Output of a DFT surrogate for possibly hypothetical materials (not simulated directly).

Calculations on Al on Ge's site in ZnGeP2 (I-42d) with ML-HSE06 (remark: further charges may be stable) yield a transition level below conduction band (0/-1) of 1.86 eV.
Calculations on Ge_P in P2S6Te (R3) with ML-r2SCAN+rVV10 with HSE06 band edges (remark: further charges may be stable) yield a transition level below conduction band (0/-1) of 1.51 eV.
With ML-r2SCAN with HSE06 band edges, we obtain for O_i in HfO8Sr6 (Fm-3m) (remark: further charges may be stable) a transition level below conduction band (0/-1) of 2.28 eV.
With ML-HSE06, we obtain for As vacancy in ZnAs2 (Pna21) (remark: further charges may be stable) a transition level below conduction band (0/-1) of 0.74 eV.
Calculations on Se_As in As8Ca7Li8Sr (P21/c) with ML-HSE06 (remark: further charges may be stable) yield a transition level below conduction band (0/-1) of 0.01 eV.
Calculations on Sb_Se in AgHoSe2 (P212121) with ML-r2SCAN with HSE06 band edges (remark: further charges may be stable; 4f levels left out) yield a transition level below conduction band (0/-1) of 1.48 eV.
Calculations on Ni_In in orthorhombic AgInS2 with ML-HSE06 (remark: further charges may be stable) yield a transition level below conduction band (0/-1) of 1.11 eV.
Calculations on v_S in S19Sm10 (P42/n) with ML-HSE06 (remark: further charges may be stable; 4f levels left out) yield a transition level below conduction band (0/-1) of 0.01 eV.
With ML-r2SCAN with HSE06 band edges, we obtain for Mn on Sn's site in TiSn7O16 (Immm) (remark: further charges may be stable) a transition level below conduction band (0/-1) of 0.66 eV.
With ML-HSE06, we obtain for As_Se in CuGeLiSe3 (Pbcm) (remark: further charges may be stable) a transition level below conduction band (0/-1) of 0.77 eV.
With ML-DD-RSH-CAM, we obtain for v_O in CaO6Pt2Ti (P-1) (remark: further charges may be stable) a transition level below conduction band (0/-1) of 0.99 eV.
With ML-HSE06, we obtain for B vacancy in Cs3BSe3 (R-3c) (remark: further charges may be stable) a transition level below conduction band (0/-1) of 1.56 eV.